{"formula": "GaY₄Te₂Se", "sg": "No. 8", "xc": "ML-r2SCAN+rVV10", "11 component of the elastic stiffness tensor in Voigt notation [GPa]": 117}
{"formula": "SnFe₃GaCrTa₆", "sg": "No. 146", "xc": "ML-r²SCAN", "11 component of the elastic stiffness tensor in Voigt notation [GPa]": 309}